Estimated by a model fitted to DFT

Task: estimate the surrogate r2SCAN+rVV10 result for trigonal La₂O₂Se(0001)/orthorhombic MoO₃(100).
Answer: work of separation (WoS) 0.65 J m-2

Q: What does surrogate r2SCAN+rVV10 give for tetragonal ZnF₂(100)/tetragonal PdS(001)?
A: The work of separation (WoS) is 0.46 J m-2.

Task: estimate the surrogate r2SCAN+rVV10 result for a Sb(0001)/LiYF₄(112) (scheelite structure) stack (remark: this method failed a lab check: a work of adhesion's change between two substrates).
Answer: interfacial cleavage energy 0.23 J m-2

Task: estimate the surrogate r2SCAN+rVV10 result for F-43m ScNiBi(110) on Cmcm CaPtO3(110).
Answer: work of separation (WoS) 3.82 J m-2

Q: What does surrogate r2SCAN+rVV10 give for tetragonal Mo₅Si₃(101)/orthorhombic SiS₂(100) (remark: this method failed a lab check: work of separation)?
A: The work of separation (WoS) is 1.17 J m-2.

Q: What does surrogate r2SCAN+rVV10 give for orthorhombic PdGe(111)/cubic MgAu(110)?
A: The work of separation (WoS) is 2.07 J m-2.

Q: What does surrogate r2SCAN+rVV10 give for P63/mcm Hf5Si3(10-10) on Pnma LaCrO3(100) (remark: this method failed a lab check: work of separation)?
A: The work of separation (WoS) is 3.52 J m-2.

Q: What does surrogate r2SCAN+rVV10 give for P63/mmc C(0001) on I4/mcm Co2B(211)?
A: The work of separation (WoS) is 0.25 J m-2.

Task: estimate the surrogate r2SCAN+rVV10 result for Ruddlesden-Popper Ca₃Ti₂O₇(100)/orthorhombic P(010).
Answer: work of separation (WoS) 0.45 J m-2

Q: What does surrogate r2SCAN+rVV10 give for orthorhombic V₃B₄(001)/cubic PrB₆(111)?
A: The work of separation (WoS) is 3.25 J m-2.

Q: What does surrogate r2SCAN+rVV10 give for hexagonal Re(0001)/SiO₂(100) [I-42d] (remark: this method failed a lab check: work of separation)?
A: The work of separation (WoS) is 2.24 J m-2.

Q: What does surrogate r2SCAN+rVV10 give for cubic YIr₂(110)/α-Pt₂Si(101)?
A: The work of separation (WoS) is 3.85 J m-2.

Task: estimate the surrogate r2SCAN+rVV10 result for cubic ScSe(100)/tetragonal TmOI(001) (remark: this method failed a lab check: work of separation).
Answer: work of separation (WoS) 0.78 J m-2

Task: estimate the surrogate r2SCAN+rVV10 result for Im-3m Li(100) on Pm-3m VIr3(100).
Answer: work of separation (WoS) 3.31 J m-2

Q: What does surrogate r2SCAN+rVV10 give for cubic Cu₃Au(111)/hexagonal Ru(10-11)?
A: The work of separation (WoS) is 3.77 J m-2.

Q: What does surrogate r2SCAN+rVV10 give for triclinic HfZrO₄(001) [baddeleyite (001)]/orthorhombic Y₃TaO₇(010)?
A: The work of separation (WoS) is 1.75 J m-2.

Task: estimate the surrogate r2SCAN+rVV10 result for P4/mcc TaTe4(100) on P42/mnm IrO2(100).
Answer: work of separation (WoS) 0.84 J m-2

Task: estimate the surrogate r2SCAN+rVV10 result for ZrSi2-type HfGe₂(021)/monoclinic In₆S₇(100) (remark: this method failed a lab check: work of separation).
Answer: work of separation (WoS) 1.42 J m-2

Q: What does surrogate r2SCAN+rVV10 give for orthorhombic TlAgTe(100)/tetragonal PrOI(001)?
A: The work of separation (WoS) is 0.21 J m-2.

Task: estimate the surrogate r2SCAN+rVV10 result for orthorhombic BaB₂Se₆(001)/orthorhombic BaTiO₃(010).
Answer: work of separation (WoS) 0.49 J m-2

Task: estimate the surrogate r2SCAN+rVV10 result for rhombohedral KLaTe₂(10-14)/cubic AgSbF₆(100).
Answer: work of separation (WoS) 0.93 J m-2

Task: estimate the surrogate r2SCAN+rVV10 result for tetragonal Zr₂Si(101)/orthorhombic Hf₃AlN(001).
Answer: work of separation (WoS) 2.94 J m-2

Q: What does surrogate r2SCAN+rVV10 give for Pt3Sn(111) on Nb2C(01−12) (anti-CdI2 structure) (remark: this method has passed no lab check, and failed one on pairs that react)?
A: The interfacial cleavage energy is 3.79 J m-2.

Task: estimate the surrogate r2SCAN+rVV10 result for hexagonal Mg(10-10)/orthorhombic ZrTe₅(010).
Answer: work of separation (WoS) 0.77 J m-2